# Properties predicted by machine learning (not calculations)

ML-r²SCAN+D3 run on a-Sb31As25Te20Se18Si6 (remark: a learned potential made the glass) finished: formation energy per atom (ΔEf) = 0.00 eV per atom